Estimates, from a fitted model

Each compound, then its ML-estimated band gap [eV]
Nb2TeO6 is 2.60
Fe0.07Cu0.93O is 1.49
Na2Al2SnTe6 is 1.31
Rb3Li5HgGeS7 is 2.92
RbCuSF is 1.87
Mn0.01Cd0.99Se is 1.83
RbSmHgSe3 (#63) is 2.32
Al0.8B0.2N is 5.91
Ca3In2P4 is 1.48
LaMg1.98Be0.02H7Pd is 1.04
Tl4MnCl6 is 3.58
Na2SrSn4W3O16 is 2.98